Calculated results with some random noise added

* bulk 2H-WSe2 [P63/mmc, #194], Mn_i migration, doubly positive, unpaired electrons: 5: approximate HSE06 migration barrier (within the (0 0 1) plane) 1.03 eV